Estimates, from a fitted model

Columns: ML-estimated linear thermal expansion coefficient [10⁻⁶/K]; ML-estimated point of fusion [kelvins]; ML-estimated bulk modulus [gigapascals]
Sr$_2$ZnPd$_3$O$_6$, 10 1564 107
Na$_{0.98}$Fe$_{0.59}$Co$_{0.41}$O$_2$ [R$\bar{3}$m], 10 1563 142
Rb$_3$GaS$_3$ [C2/m], 26 1043 21.3
Zn0.15Mg0.85, 24 792 39.8
Zn0.2S0.8, 15 678 23.2
thulium(III) bromide, 23 1174 17.3
cerium monocarbide, 9 2133 88
Li$_4$Eu$_6$Sn$_8$O$_{27}$, 8 1836 150
ErSb$_2$, 13 1532 62
BaP$_2$S$_6$, 16 1043 23.7
CoTe, 14 1293 81
Sm2LiO4 [I4/mmm], 15 1866 109
B6Sb0.1As0.9, 5.1 2265 154
Ba0.02Sr0.98Si2Al2O8, 6.1 1913 86
RbLuMo$_2$O$_8$, 16 1400 39.2
Sc0.92Yb0.08BO3 [R-3c], 3.9 1938 164